Estimates for ideal, clean interfaces

| Formula | Functional | Remark | Work of separation [J/m²] |
|---|---|---|---|
| SrNbO3(010)/Pb2ZrTiO6(110) [perovskite (100)] interface | ML-r2SCAN+rVV10 | this method failed a lab check: work of separation | 3 |
| Cd(0001)/MgO(110) interface | ML-r2SCAN+rVV10 | this method failed a lab check: a work of adhesion's change between two substrates | 1 |
| Co2Al9(001)/BaZnOS(010) interface | ML-r2SCAN+rVV10 | this method failed a lab check: work of separation | 0.8 |
| Ge2ON2(110)/BeTe(110) interface | ML-r2SCAN+rVV10 | - | 0.7 |
| In(001)/bcc W(110) interface | ML-r2SCAN+rVV10 | - | 2.8 |
| Pd4S(100)/Pt(111) interface | ML-r2SCAN+rVV10 | - | 3.5 |
| I4/m XeIF7(001) on I-42m Ag2ZnSnS4(001) | ML-r2SCAN+rVV10 | - | 0.2 |
| AlB2-type YSi2(10-10)/SmRh(110) interface | ML-r2SCAN+rVV10 | - | 2.7 |
| Pd3S(001)/YAlO3(100) interface | ML-r2SCAN+rVV10 | this method failed a lab check: work of separation | 1.1 |
| Na2S(111)/SiGe(110) interface | ML-r2SCAN+rVV10 | - | 0.3 |
| PtSi(011)/InGaN2(110) [wurtzite (10-10)] interface | ML-r2SCAN+rVV10 | this method failed a lab check: work of separation | 3.1 |
| Pm-3m TbZn(100) on R-3m KPrO2(10-14) | ML-r2SCAN+rVV10 | this method failed a lab check: work of separation | 1.1 |
| Cmcm YSi(111) on P6/mmm SrPd5(10-10) | ML-r2SCAN+rVV10 | - | 3.8 |
| Ni3P(100)/Mo(100) interface | ML-r2SCAN+rVV10 | - | 5.1 |
| Pa(110)/CuS(0001) interface | ML-r2SCAN+rVV10 | - | 4.7 |
| Pbca ZnSb(010) on R-3m SrCN2(11-20) | ML-r2SCAN+rVV10 | - | 0.5 |
| C2/m Ni3Sn4(100) on P42/nmc ZrO2(001) | ML-r2SCAN+rVV10 | this method failed a lab check: work of separation | 1.1 |
| ScPt(110)/Sr2Nb2O7(010) interface | ML-r2SCAN+rVV10 | this method failed a lab check: work of separation | 1.5 |
| rhombohedral GeTe(11-20)/Sr2NBr(0001) interface | ML-r2SCAN+rVV10 | - | 0.2 |
| Pa-3 PdAs2(110) on Im-3m Li(110) | ML-r2SCAN+rVV10 | - | 2.3 |
| Tl(0001)/YB-terminated YB2(11−21) interface | ML-r2SCAN+rVV10 | this method has passed no lab check, and failed one on pairs that react | 1.2 |
| P-6m2 MoC(11-20) on Im-3m V(110) | ML-r2SCAN+rVV10 | - | 5.8 |
| Pnma LaYO3(110) on Pnma CaH2(001) | ML-r2SCAN+rVV10 | - | 1.2 |
| TiB(001)/AgInSe2(103) interface | ML-r2SCAN+rVV10 | this method failed a lab check: work of separation | 2.5 |
| TiIr3(110)/rhombohedral LaAlO3(0001) interface | ML-r2SCAN+rVV10 | this method failed a lab check: work of separation | 1.6 |
| ScNi2(100)/β-W(100) interface | ML-r2SCAN+rVV10 | - | 5.7 |
| CoSn2(110)/Pd3Sn(100) interface | ML-r2SCAN+rVV10 | - | 3 |
| GdScO3(001)/Sr2TiO4(001) interface | ML-r2SCAN+rVV10 | - | 1.1 |
| CoSn(20-21)/NbRh3(111) interface | ML-r2SCAN+rVV10 | - | 3.8 |
| MgAu(111)/CaIn2P2(0001) interface | ML-r2SCAN+rVV10 | this method failed a lab check: work of separation | 1.8 |
| P6/mmm LaCu2(10-10) on Pm-3m TmAu(100) | ML-r2SCAN+rVV10 | - | 2.8 |
| I4/mcm Nb5Si3(101) on Pnnm RuP2(001) | ML-r2SCAN+rVV10 | this method failed a lab check: work of separation | 4.1 |